Estimates for ideal, clean interfaces

Compound  Method  Remark  Ideal work of separation [J/m2]
Pnma Nb$_2$C(100)/R$\bar{3}$ CaSnF$_6$(11$\bar{2}$0)  estimated r2SCAN+rVV10  this method failed a lab check: work of separation  2.9
R$\bar{3}$m Pt$_3$Te$_4$(0001)/R3m GeTe(11$\bar{2}$0)  estimated r2SCAN+rVV10  this method failed a lab check: work of separation  0.4
I41md NbAs(103) on Fm-3m KBr(100)  estimated r2SCAN+rVV10  this method failed a lab check: work of separation  0.4
I4$_1$md TaAs(101)/P6$_3$/mmc Ru(10$\bar{1}$0)  estimated r2SCAN+rVV10  -  4.3
Fm$\bar{3}$m SrCl$_2$(111)/R3m GeTe(11$\bar{2}$0)  estimated r2SCAN+rVV10  -  0.3
Fm$\bar{3}$m Ir(110)/Pnma SrSnO$_3$(001)  estimated r2SCAN+rVV10  this method failed a lab check: work of separation  2.4
Pnma CaZrO3(100) on Pnma LaFeO3(100)  estimated r2SCAN+rVV10  -  3.1
Fm$\bar{3}$m Rh$_2$P(111)/P4/mmm MnIr(112)  estimated r2SCAN+rVV10  -  3.4
Im-3m Fe(110) on P21/c Co2Al9(011)  estimated r2SCAN+rVV10  -  3.9
F$\bar{4}$3m GaSb(111)B/P6$_3$/mmc Li$_3$P(10$\bar{1}$0)  estimated r2SCAN+rVV10  -  0.8
Cmcm YGe$_3$(010)/F$\bar{4}$3m SiC(110)  estimated r2SCAN+rVV10  this method failed a lab check: work of separation  2.8
P2$_1$3 CoSi(111)/R$\bar{3}$m Th$_3$N$_4$(0001)  estimated r2SCAN+rVV10  this method failed a lab check: work of separation  2.4
P4/nmm BaHCl(001) on F-43m CdSe(110)  estimated r2SCAN+rVV10  -  0.3
WSi$_2$(101) (molybdenum disilicide structure) covered by Y(0001)  estimated r2SCAN+rVV10  this method has passed no lab check, and failed one on pairs that react  3.4
F$\bar{4}$3m GaN(110)/P$\bar{3}$m1 Tm$_2$O$_2$S(0001)  estimated r2SCAN+rVV10  -  1.5
R$\bar{3}$c Ni$_3$C(10$\bar{1}$4)/P4$_2$/mnm Ti$_2$N(110)  estimated r2SCAN+rVV10  -  5.6